# Properties predicted by machine learning for materials that may not exist

ML-r²SCAN on a learned potential's paths run on ScSb (space group P-6m2), Sb migration by the vacancy mechanism, path: the easiest finished: migration energy barrier = 1.68 eV
ML-HSE06 on a learned potential's paths run on AsTeO4Br (space group P21/m, #11), oxygen vacancy migration, ion charge: -2, path: the easiest finished: migration energy barrier = 0.63 eV
ML-r²SCAN on a learned potential's paths run on LaRhZn (space group Cmcm, #63), lanthanum vacancy migration, path: the easiest finished: migration energy barrier = 0.99 eV
ML-r²SCAN on a learned potential's paths run on La6Ir2C (space group P21/c, #14), iridium vacancy migration, path: the easiest finished: migration energy barrier = 1.39 eV
ML-r²SCAN on a learned potential's paths run on Ti6CoGe2 (space group P-62m, #189), germanium vacancy migration, path: the easiest finished: migration energy barrier = 1.73 eV
ML-HSE06 on a learned potential's paths run on Sn2GeTiO6 (space group I4mm, #107), tin vacancy migration, ion charge: 2, path: the easiest finished: migration energy barrier = 1.49 eV
ML-r²SCAN+rVV10 on a learned potential's paths run on FePtSb6 (space group C2/m, #12), antimony hopping between interstitial positions, path: the easiest finished: migration energy barrier = 1.03 eV
ML-r²SCAN on a learned potential's paths run on EuLuCuS3 (space group Cmcm, #63), europium vacancy migration, ion charge: 1, path: the easiest finished: migration energy barrier = 1.97 eV
ML-HSE06 on a learned potential's paths run on La2PtO5 (space group C2/c), O migration by the interstitial mechanism, charge: -2, path: the easiest finished: migration energy barrier = 1.19 eV
ML-r²SCAN+U on a learned potential's paths run on Mg3FeO4 (space group P-1, #2), magnesium vacancy migration, ion charge: 3, path: the easiest finished: migration energy barrier = 1.67 eV
ML-r²SCAN+rVV10 on a learned potential's paths run on Al3GaCo12Sb16 (space group P-1, #2), cobalt hopping between interstitial positions, ion charge: 3, path: the easiest finished: migration energy barrier = 1.42 eV
ML-r²SCAN+rVV10 on a learned potential's paths run on BaPdAs (space group P-6m2, #187), barium vacancy migration, path: the easiest finished: migration energy barrier = 1.51 eV
ML-HSE06 on a learned potential's paths run on Na4InBO4 (space group Pbcm, #57), sodium hopping between interstitial positions, ion charge: 1, path: the easiest finished: migration energy barrier = 0.26 eV
ML-r²SCAN on a learned potential's paths run on Rh3Ga7 (space group Im-3m), Ga migration by the interstitial mechanism, path: the easiest finished: migration energy barrier = 0.51 eV
ML-r²SCAN on a learned potential's paths run on AgGaSe2 (silver selenogallate) (space group I-42d, #122), silver vacancy migration, ion charge: 1, path: the easiest finished: migration energy barrier = 0.48 eV
ML-HSE06 on a learned potential's paths run on ZnSe (space group P63mc), Se migration by the vacancy mechanism, charge: -2, path: the easiest finished: migration energy barrier = 1.56 eV